Surrogate-model predictions

[estimated r2SCAN+rVV10] NbGa3(101) [I4/mmm]/Tm(10-10) [P6_3/mmc] interface: work per unit area to separate the interface into two free surfaces = 3.13 J/m²
[estimated r2SCAN+rVV10] ZrRh3(100) [Pm-3m]/ScPt3(100) [Pm-3m] interface: work per unit area to separate the interface into two free surfaces = 5.6 J/m²
[estimated r2SCAN+rVV10] LaZn(110) [Pm-3m]/Nb3S4(10-10) [P6_3/m] interface: work per unit area to separate the interface into two free surfaces = 1.83 J/m²
[estimated r2SCAN+rVV10] Tm2O3(110) [Ia-3]/ZnCr2O4(110) [Fd-3m] interface: work per unit area to separate the interface into two free surfaces = 1.79 J/m²